# Approximate values from a learned model for possibly hypothetical materials

We ran ML-HSE06+SOC on the junction between AlxGa1−xAs (x = 0.5) and AlP, strained to GaAs (001) (remark: this method failed a lab check) and found that its CBO (AlP relative to Al0.5Ga0.5As) is -0.70 eV. When strontium vacancy diffusion in Sr4Mn3O10 in Cmce (ion charge: 2, path: the easiest) is calculated with ML-HSE06 on a learned potential's paths, the activation energy for migration is 1.80 eV. We ran ML-DFT (r2SCAN) on Ac2BrF5 in I422 and found that its CBM effective mass is 0.49 m_0. When the interface between Cu3Au(111) and andalusite-type Al2SiO5(101) is calculated with ML-r²SCAN+rVV10 with HSE06 band edges, the electron barrier height is 3.01 eV.